Machine-learning estimates, not calculations

fluorite CaF2, vacancy-mediated Sn_Ca (V_Ca partner) [0]; ML-estimated r2SCAN; kinetic barrier to long-range diffusion 2.4 eV
ZrSiO4, mobile interstitial S, q = 0, zircon-type; surrogate r2SCAN; migration barrier 0.48 eV
zinc-blende indium phosphide, interstitial vanadium diffusion, charge state +2; ML-predicted r²SCAN; migration barrier 1.4 eV
HfO2 (P21/c), Ru in interstitial configuration in charge state +1, monoclinic; ML-predicted r2SCAN; migration barrier 3.13 eV
bulk 2H-WS2, Ta_i in charge state +1; estimated r2SCAN; long-range migration barrier 1.34 eV
SiC (P63mc), Co atom at an interstitial site in the -1 charge state, 4H; ML-HSE06; diffusion barrier 1.91 eV
SnO<sub>2</sub> (No. 136), interstitial vanadium diffusion, rutile, q=+5; ML-predicted HSE06; migration barrier 0.66 eV
NiSi, vacancy-assisted Ca on Si sites (with V_Si), orthorhombic; surrogate r2SCAN; migration barrier 2.09 eV
Si (Fd-3m), interstitial I atom in the +1 charge state, diamond-cubic; ML-predicted r2SCAN; migration enthalpy 1.72 eV
zinc-blende ZnSe, interstitial In with charge +1; estimated r2SCAN; hopping barrier for long-range diffusion 0.94 eV
orthorhombic Si2N2O, Cu interstitial with charge -1; surrogate r2SCAN; long-range migration barrier 0.42 eV
ZnS, diffusing Sn interstitials carrying total charge 0, zinc-blende; ML-predicted r2SCAN; migration barrier 0.83 eV